1. LaZrCo in P4/nmm, #129: ML-r²SCAN plasma frequency 4.5 eV
2. CsK₂Mg₂AgCl₈ in Pnma, #62: ML-DD-r2SCANH with spin-orbit coupling predicted E_gap 7.3 eV
3. Mg₃ZnO₄ in P4̄3m, #215, Si atom occupying a Mg lattice site: ML-HSE06 (remark: further charges may be stable) trap level E_t − E_v (1+/0) 4.3 eV
4. In₀.₀₆₂₅Al₀.₆₂₅Ga₀.₃₁₂₅As₀.₈₁₂₅P₀.₁₈₇₅/Al₀.₈₇₅Ga₀.₁₂₅As₀.₉₃₇₅P₀.₀₆₂₅ interface (substrate: GaAs(110)): ML-HSE06 with spin–orbit coupling (remark: this method failed a lab check) conduction band discontinuity ΔE_c (positive if higher in Al₀.₈₇₅Ga₀.₁₂₅As₀.₉₃₇₅P₀.₀₆₂₅) -0.1 eV
5. a-(HfO₂)₀.₆₅(La₂O₃)₀.₂₂₇(TiO₂)₀.₁₂₃: ML-r2SCAN+rVV10 (remark: a learned potential made the glass) formation energy E_f -3.7 eV per atom
6. a-Al₀.₇₂Y₀.₂₈O₁.₀₉₁N₀.₂₇₃: ML-r²SCAN (remark: a learned potential made the glass) static relative permittivity ε_r 12
7. MgHfN₂ in I4₁/amd, #141, Dy atom occupying a Mg lattice site, at the chemical potential limit most favorable to the defect: ML-r2SCAN with HSE06 band edges (remark: further charges may be stable) defect formation energy at mid-gap -0.5 eV
8. Al2Tl2SnS5 in Fmmm, (110) surface, from the bulk band edges: ML-HSE06 ionisation energy 5.0 eV
9. BaSn2NbN5 in P21/c: ML-r²SCAN E_form -0.5 eV per atom
10. Ba6P3ICl2 in C2/m: ML-r2SCAN+rVV10 m_h* 5 m_0
11. CdZnS2 in Pna21, In on Cd's site: ML-HSE06 (remark: further charges may be stable) trap level E_t − E_v (1+/0) 2.7 eV
12. Li₂Cu₈Mg₂As₄S₁₃ in I222, #23, (100) surface: ML-r²SCAN γ_surf 0.4 J m⁻²